# Values estimated by a neural network for real and hypothetical materials (not first-principles results)

[ML-DFT (r2SCAN)] HfAuZn2 [F-43m], (110) surface: surface energy = 1.33 J/m2
[ML-r2SCAN+U] CuO(SO4) [C2/c]: formation energy = -0.90 eV/atom
[ML-r2SCAN and r2SCAN+rVV10] Sc2TeS2 [Fdd2]: static dielectric constant = 20.1
[ML-r2SCAN+rVV10] InHgCdS3 [P-1]: formation energy = -0.56 eV/atom